- IrO2 (101) (P4_2/mnm) on a NaMgF3 (010) (Pnma) substrate: ML-r2SCAN+rVV10 with HSE06 band edges (remark: this method failed a lab check) electron barrier 3.90 eV
- MnSb (10-11) (P6_3/mmc) on a BAs (110) (F-43m) substrate: ML-r2SCAN+rVV10 with HSE06 band edges (remark: this method failed a lab check) electron barrier 1.44 eV
- NiB (110) (Cmcm) on a RbCaF3 (100) (Pm-3m) substrate: ML-r2SCAN+rVV10 with HSE06 band edges (remark: this method failed a lab check) electron barrier 3.31 eV
- Zr2Ni (101) (I4/mcm) on a BP (100) (F-43m) substrate: ML-r2SCAN+rVV10 with HSE06 band edges (remark: this method failed a lab check) electron barrier 0.91 eV
- Pm-3m Ba3SnO(111) on R-3m Ba3Nb2O8(0001): ML-r2SCAN+rVV10 with HSE06 band edges (remark: this method failed a lab check) electron barrier 0.98 eV
- C2/m NbAs2(10-1) on P3221 SiO2(01-11), fit 3: ML-r2SCAN+rVV10 with HSE06 band edges (remark: this method failed a lab check) electron barrier 3.84 eV
- Sb2Te (0001) (P-3m1) on a CaF2 (111) (Fm-3m) substrate, coincidence cell 3: ML-r2SCAN+rVV10 with HSE06 band edges (remark: this method failed a lab check) electron barrier 4.14 eV
- WTe2 (001) (Pmn2_1) on an Y3Al5O12 (100) (Ia-3d) substrate, coincidence cell 2: ML-r2SCAN+rVV10 with HSE06 band edges (remark: this method failed a lab check) electron barrier 3.23 eV